# Machine-learning estimates for known or invented materials

ML-r²SCAN+rVV10 run on Y3PdO in Pnma, (100) surface plane finished: work function Φ = 2.9 eV